Estimated by a model fitted to DFT

ML-r2SCAN+rVV10 run on hexagonal Pm(0001)/tetragonal OsAl2(001) (remark: this method failed a lab check: work of separation) finished: work per unit area to separate the interface into two free surfaces = 3 J/m2
ML-r2SCAN+rVV10 run on cubic MgPd(110)/orthorhombic magnesium silicon nitride (010) (remark: this method failed a lab check: work of separation) finished: work per unit area to separate the interface into two free surfaces = 1.6 J/m2
ML-r2SCAN+rVV10 run on Pnma PtGe(011) on Pnma PdGe(011) finished: work per unit area to separate the interface into two free surfaces = 2.5 J/m2
ML-r2SCAN+rVV10 run on P-62m Pd2Si(11-21) on C2/c SnNb2O6(100) (remark: this method failed a lab check: work of separation) finished: work per unit area to separate the interface into two free surfaces = 0.9 J/m2
ML-r2SCAN+rVV10 run on tetragonal copper indium sulfide (103)/orthorhombic silicon disulfide (100) finished: work per unit area to separate the interface into two free surfaces = 0.3 J/m2
ML-r2SCAN+rVV10 run on P-6m2 TaN(11-20) on Fdd2 Y3Ge5(010) finished: work per unit area to separate the interface into two free surfaces = 2.7 J/m2
ML-r2SCAN+rVV10 run on hexagonal Nb3Se4(10-10)/tetragonal manganese aluminum (001) finished: work per unit area to separate the interface into two free surfaces = 1.8 J/m2
ML-r2SCAN+rVV10 run on P63/mmc Pm(0001) on P63/mmc Ti3SiC2(0001) finished: work per unit area to separate the interface into two free surfaces = 3.6 J/m2
ML-r2SCAN+rVV10 run on tetragonal Hf3Te2(001)/cubic potassium selenide (110) (remark: this method failed a lab check: work of separation) finished: work per unit area to separate the interface into two free surfaces = 0.3 J/m2
ML-r2SCAN+rVV10 run on cobalt(0001)/zinc blende-type silicon carbide (110) (remark: this method failed its lab check) finished: reversible work per unit area to separate the interface into two free surfaces = 3.5 J/m2
ML-r2SCAN+rVV10 run on tetragonal titanium hydride (112)/hexagonal magnesium(10-11) finished: work per unit area to separate the interface into two free surfaces = 1.5 J/m2
ML-r2SCAN+rVV10 run on rhombohedral Ba2BiSbO6(11-20)/orthorhombic strontium hafnate (001) finished: work per unit area to separate the interface into two free surfaces = 2.6 J/m2
ML-r2SCAN+rVV10 run on cubic silver(110)/hexagonal titanium diboride (0001) finished: work per unit area to separate the interface into two free surfaces = 3.3 J/m2
ML-r2SCAN+rVV10 run on monoclinic Cu6Sn5(001)/monoclinic Pd7Se2(001) finished: work per unit area to separate the interface into two free surfaces = 2.5 J/m2
ML-r2SCAN+rVV10 run on cubic ytterbium(100)/cubic tantalum(110) finished: work per unit area to separate the interface into two free surfaces = 2.4 J/m2
ML-r2SCAN+rVV10 run on cubic NbIr3(100)/hexagonal Sc5Si3(10-10) finished: work per unit area to separate the interface into two free surfaces = 5.2 J/m2
ML-r2SCAN+rVV10 run on hexagonal tantalum digermanide (10-10)/tetragonal strontium tungstate (112) (remark: this method failed a lab check: work of separation) finished: work per unit area to separate the interface into two free surfaces = 1.1 J/m2
ML-r2SCAN+rVV10 run on hexagonal vanadium diboride (10-11)/cubic LaCd(100) finished: work per unit area to separate the interface into two free surfaces = 2.9 J/m2
ML-r2SCAN+rVV10 run on tetragonal PdHg(111)/cubic platinum(110) finished: work per unit area to separate the interface into two free surfaces = 3.4 J/m2
ML-r2SCAN+rVV10 run on cubic yttrium dihydride (110)/titanium disilicide (021) (Cmcm) finished: work per unit area to separate the interface into two free surfaces = 2 J/m2
ML-r2SCAN+rVV10 run on cubic gadolinium antimonide (100)/cubic Pd13Te3(100) finished: work per unit area to separate the interface into two free surfaces = 2.5 J/m2
ML-r2SCAN+rVV10 run on tetragonal PaAs2(001)/cubic terbium nitride (100) (remark: this method failed a lab check: work of separation) finished: work per unit area to separate the interface into two free surfaces = 1.1 J/m2
ML-r2SCAN+rVV10 run on P21/c Ba2Bi2O5(100) on I41/amd CaCrO4(100) finished: work per unit area to separate the interface into two free surfaces = 0.6 J/m2
ML-r2SCAN+rVV10 run on orthorhombic Ru2Si(100)/cubic lead(110) finished: work per unit area to separate the interface into two free surfaces = 2.7 J/m2
ML-r2SCAN+rVV10 run on tetragonal protactinium(110)/cubic ScPdSb(110) (remark: this method failed a lab check: work of separation) finished: work per unit area to separate the interface into two free surfaces = 2.6 J/m2
ML-r2SCAN+rVV10 run on monoclinic Bi2Se3O10(100)/monoclinic bismuth oxide (10-1) finished: work per unit area to separate the interface into two free surfaces = 0.6 J/m2
ML-r2SCAN+rVV10 run on cubic LaZn(111)/hexagonal Al5C3N(0001) (remark: this method failed a lab check: work of separation) finished: work per unit area to separate the interface into two free surfaces = 1.4 J/m2
ML-r2SCAN+rVV10 run on hexagonal pentatitanium trisilicide (0001)/rhombohedral uranyl fluoride (0001) (remark: this method failed a lab check: work of separation) finished: work per unit area to separate the interface into two free surfaces = 2.3 J/m2
ML-r2SCAN+rVV10 run on cubic lead(111)/trigonal BaMg2Sb2(10-11) (remark: this method failed a lab check: work of separation) finished: work per unit area to separate the interface into two free surfaces = 0.6 J/m2
ML-r2SCAN+rVV10 run on P63/mmc ZrNi3(0001) on P63/mmc AuSn(0001) finished: work per unit area to separate the interface into two free surfaces = 2.9 J/m2
ML-r2SCAN+rVV10 run on hexagonal molybdenum phosphide (10-10)/tetragonal dizirconium silicide (101) finished: work per unit area to separate the interface into two free surfaces = 3.3 J/m2
ML-r2SCAN+rVV10 run on orthorhombic scandium monosilicide (010)/tetragonal V3B2(201) finished: work per unit area to separate the interface into two free surfaces = 3.1 J/m2